These calculated values have been blurred a little, so none is exact.

Note on Cmcm Ta3N5(001) on P-3m1 Pr2O3(0001) (remark: 4f levels left out): conduction band offset ΔEc (positive if lower in Pr2O3) with approximate r2SCAN+rVV10 with HSE06 band edges is about -1.7 eV.
[approximate r2SCAN+rVV10 with HSE06 band edges] The conduction band offset ΔEc (positive if lower in GaSe) for the hexagonal Si3N4(0001)/GaSe(0001) [P63/mmc] heterojunction is 4.43 eV.
For the Ba3TiS5(001)/PbSe(100) heterojunction, we find the approximate r2SCAN+rVV10 with HSE06 band edges conduction band offset ΔEc (positive if lower in PbSe) to be 0.8 eV.
For the Sb2Se3(100)/InGaP2(100) [zincblende (110)] heterojunction, the approximate r2SCAN+rVV10 with HSE06 band edges conduction band offset ΔEc (positive if lower in InGaP2) is -0.03 eV.
For the Te3SeO8(001)/LaOF(100) heterojunction, the conduction band offset ΔEc (positive if lower in LaOF) expected from approximate r2SCAN+rVV10 with HSE06 band edges is -2.08 eV.
In approximate r2SCAN+rVV10 with HSE06 band edges, the conduction band offset ΔEc (positive if lower in Nb2O5) associated with Pm-3m LaAlO3(110) on C2/c Nb2O5(100) is about 0.88 eV.
